Machine-learning estimates, not calculations

ML-estimated r²SCAN+rVV10 predicts that Cd (0001)/AgGaS$_2$ (103) (remark: this method failed a lab check: work of separation) has a work of separation W$_{sep}$ of 0.64 J m⁻².
ML-estimated r²SCAN+rVV10 predicts that ThTe (110)/Ni$_2$In$_3$ (0001) has a work of separation W$_{sep}$ of 1.73 J m⁻².
ML-estimated r²SCAN+rVV10 gives hexagonal Co (0001)/Ba$_3$In$_2$O$_6$ (001) (remark: this method failed a lab check: work of separation) a work of separation W$_{sep}$ of 0.9 J m⁻².
ML-estimated r²SCAN+rVV10 gives CuAl (001)/GaSb (100) (remark: this method failed a lab check: work of separation) a work of separation W$_{sep}$ of 1.7 J m⁻².